Surrogate-model predictions

Crystal  Symmetry  Case  Theory  Result
zinc-blende BAs  -  complex of copper substituting for boron and gallium in place of one arsenic atom  ML-predicted HSE06  binding energy (positive if they attract) (Fermi level at the valence band's top) 1.22 eV
zinc-blende GaAs  -  In substituting for Ga paired with one Ba atom in place of a host Ga atom at nearest-neighbour distance  estimated HSE06  binding energy evaluated at mid-gap -0.01 eV
zinc-blende CdTe  -  Br_Te-V_Te complex  estimated HSE06  binding energy (positive if they attract) (Fermi level at the conduction band's bottom) 0.28 eV
tetragonal SrTiO3  -  As on Sr's site next to F on O's site  ML-predicted HSE06  Fermi-level-dependent binding energy at the conduction band's bottom 0.3 eV
3C-SiC  -  Si vacancy beside a Ge_Si substitution  ML-HSE06  binding energy (positive if they attract) (Fermi level at the conduction band's bottom) -0.06 eV
Hf0.5Zr0.5O2 in hafnia's polar orthorhombic form, with Hf and Zr in alternate (001) planes  -  Ca_Hf substitution next to Ti on the Hf site  ML-estimated HSE06  binding energy of the complex formed via Ca_Hf(-2) + Ti_Hf(-1) → Ca_Hf–Ti_Hf(-3) -0.22 eV
Si-I  -  complex of a Sc_Si substitution and a vacant Si site  ML-estimated HSE06  binding energy (positive if they attract) (between neutral defects) 2.59 eV
α-Al2O3  -  C_O-S_O pair  estimated HSE06  binding energy for E_F pinned at mid-gap 0.96 eV
hexagonal La2O3  P-3m1  nearest-neighbour configuration of a single Sb atom replacing La and Y at a site normally held by La  ML-estimated HSE06  pair binding energy at total charge -2 0.15 eV
bixbyite Y2O3  -  nearest-neighbour pair of H at an interstitial site and one Se atom in place of a host O atom  ML-estimated HSE06  binding energy (attraction positive) for Se_O(+4) + H_i(+1) → Se_O–H_i(+5) -0.89 eV
monoclinic ZrO2  -  Nb on Zr's site next to Nb on Zr's site  estimated HSE06  charge-conserving binding energy for Nb_Zr(-1) + Nb_Zr(0) → Nb_Zr–Nb_Zr(-1) 0.15 eV
α-quartz SiO2  -  F_O-Re_Si complex  surrogate HSE06  binding energy of the complex formed via F_O(+1) + Re_Si(0) → F_O–Re_Si(+1) 1.08 eV
bulk hexagonal BN  -  O replacing a N atom beside a Ni_B substitution  ML-predicted HSE06  charge-conserving binding energy for Ni_B(-2) + O_N(0) → Ni_B–O_N(-2) 4 eV
wurtzite GaN  -  Nb atom occupying a Ga site paired with interstitial Na  ML-predicted HSE06  binding energy when E_F lies at the conduction band's bottom 0.27 eV
wurtzite AlN  -  nearest-neighbour pair of one Hf atom in place of a host Al atom and an interstitial O atom  ML-HSE06  binding energy of the neutral pair 2.68 eV
InGaZnO4  P2/m  gallium substituting for zinc paired with substitutional antimony on the zinc sublattice, an ordered alloy  estimated HSE06  binding energy (positive if they attract) (between neutral defects) -0.27 eV
beta-Ga2O3  C2/m  Mo_Ga-Mo_Ga complex  ML-estimated HSE06  binding energy associated with Mo_Ga(+2) + Mo_Ga(+2) → Mo_Ga–Mo_Ga(+4) -1.2 eV
diamond-cubic Ge  Fd-3m  nearest-neighbor pair of a lithium interstitial and sulfur in place of one germanium atom  surrogate HSE06  binding energy (attraction positive) for S_Ge(0) + Li_i(+1) + 2 e⁻ → S_Ge–Li_i(-1) 0.65 eV
hafnon, HfSiO4  -  Sb on Hf's site next to interstitial C  estimated HSE06  binding energy (positive if they attract) (between neutral defects) 1.77 eV
monoclinic HfO2  P21/c  Na at an interstitial site and the C-on-O substitution side by side  surrogate HSE06  binding energy of the pair in charge state +7 -1 eV
orthorhombic Si2N2O  -  nearest-neighbor pair of an extra, interstitial Ni atom and Zn in place of one Si atom  surrogate HSE06  association energy for Zn_Si(-1) + Ni_i(+1) → Zn_Si–Ni_i(0) 2.1 eV
bixbyite In2O3  -  Cd on In's site next to Ge on In's site  ML-estimated HSE06  complex binding energy, Cd_In(-1) + Ge_In(+1) → Cd_In–Ge_In(0) 0.51 eV
beta-Si3N4  -  complex of Ba substituting for Si and Sb at a Si site  ML-predicted HSE06  stabilization energy of the pair in Ba_Si(0) + Sb_Si(+1) → Ba_Si–Sb_Si(+1) 0.68 eV
molybdenite (MoS2)  P63/mmc  Ge_Mo-K_i pair  surrogate HSE06  neutral complex dissociation energy 1.73 eV
CuAu-type InGaAs2  -  Li on In's site next to a vacancy of Ga, an ordered alloy  ML-estimated HSE06  binding energy of the pair in charge state 0 0.92 eV
zinc-blende SiGe  -  single B atom replacing Ge next to interstitial Si, an ordered alloy  surrogate HSE06  binding energy of the pair in charge state -1 0.63 eV
wurtzite ZnO  P63mc  As replacing an O atom next to a Zn vacancy  ML-estimated HSE06  binding energy of the neutral pair 3.83 eV
alpha-quartz GeO2  -  Y-on-Ge substitution directly beside the Mg-on-Ge substitution  ML-predicted HSE06  charge-conserving binding energy for Mg_Ge(-1) + Y_Ge(-1) → Mg_Ge–Y_Ge(-2) 0.2 eV
rutile SnO2  -  nearest-neighbor pair of interstitial copper and indium at a tin site  ML-HSE06  binding energy of the pair in charge state 0 0.73 eV
zinc-blende ZnSe  -  La-on-Zn substitution directly beside one In atom in place of a host Zn atom  estimated HSE06  binding energy for In_Zn(+1) + La_Zn(+1) + 2 e⁻ → In_Zn–La_Zn(0) -0.25 eV
sphalerite (ZnS)  -  single S vacancy with one Cu atom in an interstitial position as its nearest neighbour  surrogate HSE06  complex binding energy for total charge +3 -0.51 eV
α-CaF2  -  Hf on Ca's site next to P on F's site  surrogate HSE06  fixed-charge binding energy (q = +1) 2.25 eV